Predictions of a model fitted to DFT for real and hypothetical materials (not calculations)

## VHf2 (I4/mmm), (110) surface
ML-DFT-r2SCAN results
scalar surface stress ½ Tr f (positive if tensile): 1.41 N/m

## InHg2AgSe4(112) surface (#121)
ML-r2SCAN+rVV10 results
scalar surface stress ½ Tr f (positive if tensile): 0.38 N/m